Machine-learning estimates, not calculations

4H-SiC, (Cl_i + F_i) complex; ML-estimated HSE06 (remark: shallow levels aren't counted); E(0/2-) - E_VBM 2.88 eV
monoclinic ZrO2 (P21/c, No. 14), (Te_O + Cu_i) complex; estimated HSE06 (remark: shallow levels aren't counted); E(6+/4+) - E_VBM 0.79 eV
α-quartz SiO2, (C_O + N_i) complex; ML-predicted HSE06; pairing energy for C_O^+ + N_i^+ -> (C_O–N_i)^2+ (energy released on pairing) 3.74 eV
bixbyite In2O3, (Te_O + Cr_i) complex; ML-estimated HSE06; pairing energy for Te_O^0 + Cr_i^2+ -> (Te_O–Cr_i)^2+ (energy released on pairing) 0.32 eV
alpha-Al2O3 (R-3c, No. 167), (C_i + Mn_i) complex; ML-HSE06 (remark: shallow levels aren't counted); E(6+/3+) - E_VBM 1.4 eV
rutile GeO2 (P42/mnm), N on O's site next to Se on O's site; ML-estimated HSE06; pairing energy for neutral pair from neutral constituents (energy released on pairing) 0.19 eV
ZnO, (P_Zn + Sn_Zn) complex; ML-predicted HSE06 (remark: shallow levels aren't counted); E(5+/3+) - E_VBM 0.91 eV
wurtzite BeO, beryllium-vacancy-assisted migration of beryllium-site germanium, neutral; estimated r²SCAN; migration barrier 2.67 eV
o-HfO2 (Pca21, No. 29), (Ca_Hf + Se_O) complex; ML-estimated HSE06; pairing energy for Ca_Hf^0 + Se_O^6+ -> (Ca_Hf–Se_O)^6+ (energy released on pairing) 2.39 eV
GaN, (Mn_Ga + W_Ga) complex; surrogate HSE06; pairing energy for Mn_Ga^- + W_Ga^+ -> (Mn_Ga–W_Ga)^0 (energy released on pairing) 0.74 eV
monoclinic Ga2O3, (Ag_Ga + Ga_i) complex; estimated HSE06; pairing energy for EF at the CBM (energy released on pairing) 2.17 eV
Si2N2O (Cmc21), F on O's site next to interstitial Cu; estimated HSE06; pairing energy for F_O^- + Cu_i^+ -> (F_O–Cu_i)^0 (energy released on pairing) 2 eV
CuAu-I ordered InGaAs2 (P-4m2), Ag on Ga's site next to interstitial vanadium (V, which isn't a vacancy), an ordered alloy; ML-HSE06; pairing energy for EF at the CBM (energy released on pairing) 1.19 eV
zinc-blende SiGe (F-43m, No. 216), (Sn_Si + Fe_i) complex, ordered alloy structure; ML-predicted HSE06 (remark: shallow levels aren't counted); E(+/0) - E_VBM 0.52 eV
MgO, oxygen-vacancy-assisted migration of oxygen-site bromine, -1 charge state; surrogate r²SCAN; migration barrier 5.09 eV
Si, interstitial fluorine paired with interstitial vanadium; estimated HSE06 (remark: shallow levels aren't counted); E(+/0) - E_VBM 0.67 eV